Estimates for ideal, clean interfaces

| compound | method | remark | ideal work of separation [J m-2] |
|---|---|---|---|
| monoclinic MoO$_2$(010)/tetragonal Hf$_2$Ge(112) | ML-estimated r²SCAN+rVV10 | - | 3.3 |
| P-62m Pt2Ge(11-21) on P-6m2 TaN(11-20) | ML-estimated r²SCAN+rVV10 | - | 3.5 |
| cubic FeRh(111)/hexagonal SrCuAs(0001) | ML-estimated r²SCAN+rVV10 | this method failed a lab check: work of separation | 2.1 |
| hexagonal NiSb(0001)/TaN(10$\bar{1}$0) (P$\bar{6}$2m) | ML-estimated r²SCAN+rVV10 | - | 3.8 |
| body-centered cubic V(100)/orthorhombic Zn$_2$SnO$_4$(010) [spinel (110)] | ML-estimated r²SCAN+rVV10 | this method failed a lab check: work of separation | 4.2 |
| orthorhombic MoGe$_2$(001)/bcc Cr(100) | ML-estimated r²SCAN+rVV10 | - | 3.9 |
| Zr(0001) on Nb-ended Nb2AlC(0001) (211 MAX structure) | ML-estimated r²SCAN+rVV10 | this method has passed no lab check, and failed one on pairs that react | 4.6 |
| tetragonal Fe$_2$B(101)/tetragonal BaNb$_4$O$_6$(100) | ML-estimated r²SCAN+rVV10 | - | 3.4 |